Machine-learning estimates, not calculations

At the estimated r²SCAN+rVV10 level, cubic RuAl (100) grown on tetragonal BaHfN₂ (001) (remark: this method failed a lab check: work of separation) shows an interface separation energy of 2 J/m2. At the estimated r²SCAN+rVV10 level, Fm-3m HoTe(100) on F-43m AlSb(110) (remark: this method failed a lab check: work of separation) shows an interface separation energy of 0.9 J/m2.